formula & theory & free energy change per solute atom on segregation from the bulk to grain boundaries [eV] \\
\hline
W(Be) alloy at 400 K & ML-DFT (r2SCAN) & -1.8 \\
Ca solute in hcp Co at 650 K & ML-DFT (r2SCAN) & -1.4 \\
Ni(F) alloy at 500 K & ML-DFT (r2SCAN) & -1.5 \\
W(H) alloy at 700 K & ML-DFT (r2SCAN) & -1.4 \\
Cu(Li) alloy at 650 K & ML-DFT (r2SCAN) & -0.2 \\
Rh(Sr) alloy at 550 K & ML-DFT (r2SCAN) & -1.8 \\
Cu(Se) alloy at 400 K & ML-DFT (r2SCAN) & -0.9 \\
Ru in hcp Co at 850 K & ML-DFT (r2SCAN) & -0.2 \\
Al(Pd) alloy at 900 K & ML-DFT (r2SCAN) & -0.4 \\
Au(In) alloy at 600 K & ML-DFT (r2SCAN) & -0.3 \\
Hf in Cu at 900 K & ML-DFT (r2SCAN) & -0.8 \\
Se in Al at 800 K & ML-DFT (r2SCAN) & -0.9 \\
Sn in Cu at 700 K & ML-DFT (r2SCAN) & -0.6 \\
Ba in Ag at 550 K & ML-DFT (r2SCAN) & -1.4 \\
Ni(S) alloy at 500 K & ML-DFT (r2SCAN) & -1.3 \\
Cu(Ca) alloy at 800 K & ML-DFT (r2SCAN) & -1.3 \\
Al(W) alloy at 650 K & ML-DFT (r2SCAN) & -0.4 \\
Al(Sn) alloy at 550 K & ML-DFT (r2SCAN) & -0.7 \\
Y solute in hcp Co at 550 K & ML-DFT (r2SCAN) & -1.4 \\
Ge in Ni at 900 K & ML-DFT (r2SCAN) & -0.4 \\
Ag(Zr) alloy at 600 K & ML-DFT (r2SCAN) & -0.1 \\
Ni(Ca) alloy at 400 K & ML-DFT (r2SCAN) & -1.7 \\
Mg in Ag at 400 K & ML-DFT (r2SCAN) & -0.2 \\
Y in Al at 550 K & ML-DFT (r2SCAN) & -0.9 \\